{"compound": "Li3SiTe3", "space_group": "No. 162", "system": "Te antisite on the Li site", "method": "ML-HSE", "remark": "further charges may be stable", "acceptor ionization energy (0/-1) [eV]": 1.37}
{"compound": "PrOCl", "space_group": "P4/nmm", "system": "interstitial Pr", "method": "ML-HSE", "remark": "further charges may be stable; 4f levels left out", "acceptor ionization energy (0/-1) [eV]": 5.29}
{"compound": "Sr3Al2As4 (strontium aluminum arsenide)", "space_group": "No. 15", "system": "Co substitutional on As", "method": "ML-r²SCAN+rVV10 with HSE06 band edges", "remark": "further charges may be stable", "acceptor ionization energy (0/-1) [eV]": 0.68}
{"compound": "SrB2C2", "space_group": "No. 140", "system": "native C interstitial", "method": "ML-r²SCAN with HSE06 band edges", "remark": "further charges may be stable", "acceptor ionization energy (0/-1) [eV]": 0.84}
{"compound": "LiSr2InS4 (lithium strontium indium sulfide)", "space_group": "No. 121", "system": "vacancy on the Sr sublattice", "method": "ML-HSE", "remark": "further charges may be stable", "acceptor ionization energy (0/-1) [eV]": 0.81}
{"compound": "Nb3SBr7", "space_group": "No. 156", "system": "O substitutional on Br", "method": "ML-HSE", "remark": "further charges may be stable", "acceptor ionization energy (0/-1) [eV]": 1.22}
{"compound": "Cu2GaBS4", "space_group": "No. 82", "system": "vanadium substitutional on Cu", "method": "ML-r²SCAN with HSE06 band edges", "remark": "further charges may be stable", "acceptor ionization energy (0/-1) [eV]": 2.36}
{"compound": "CaAl3S2F9", "space_group": "No. 225", "system": "vacancy on the S sublattice", "method": "ML-r²SCAN", "remark": "further charges may be stable", "acceptor ionization energy (0/-1) [eV]": 2.95}
{"compound": "BeAlCd7In2SiP20", "space_group": "P-1", "system": "Si on P's site", "method": "ML-HSE", "remark": "further charges may be stable", "acceptor ionization energy (0/-1) [eV]": 0.19}
{"compound": "BaBi2O6 (barium bismuth oxide)", "space_group": "No. 162", "system": "Gd substitutional on Bi", "method": "ML-r²SCAN with HSE06 band edges", "remark": "further charges may be stable; 4f levels left out", "acceptor ionization energy (0/-1) [eV]": 1.78}
{"compound": "Sr3Sc3Ga23N28 (strontium scandium gallium nitride)", "space_group": "No. 8", "system": "vanadium substitutional on Ga", "method": "ML-r²SCAN with HSE06 band edges", "remark": "further charges may be stable", "acceptor ionization energy (0/-1) [eV]": 3.16}
{"compound": "MgHgSn2As4 (magnesium mercury tin arsenide)", "space_group": "No. 82", "system": "Nb substitutional on Sn", "method": "ML-r²SCAN+rVV10 with HSE06 band edges", "remark": "further charges may be stable", "acceptor ionization energy (0/-1) [eV]": 0.60}